ML-r²SCAN gives orthorhombic MgZnSi [Cmmm] a wavelength (dip in reflectance) of 614 nm.
ML-r²SCAN predicts that monoclinic SZn3Al2 [C2/c] has a wavelength (dip in reflectance) of 550 nm.
ML-r²SCAN gives monoclinic Y2HfSn [P21/m] a wavelength (dip in reflectance) of 491 nm.
ML-r²SCAN gives monoclinic Bi3Ga4Al7 [C2/m] a wavelength (dip in reflectance) of 552 nm.